Neural-network predictions for known or invented materials (not first-principles results):

When Si₂₆H₃₂B₂W₂S₂ [P1̄, #2] is calculated with ML-hybrid DFT (HSE06), the estimated band gap is 1.84 eV.

We ran ML-hybrid DFT (HSE06) on Cs2SiB4O9 [C2] and found that its estimated band gap is 6.52 eV.

When InMgLiSe₃ [Pmn2₁, #31] is calculated with ML-hybrid DFT (HSE06), the estimated band gap is 2.63 eV.

When ordered MgTe₀.₈Se₀.₂ [P3m1, #156] is calculated with ML-hybrid DFT (HSE06), the estimated band gap is 2.75 eV.